Machine-learning estimates, not calculations

ML-estimated HSE06 gives vacancy-mediated Cr diffusion in SiC in F-43m (3C, on C's site, paired with a vacancy of C, charge +3) a migration energy of 5.31 eV.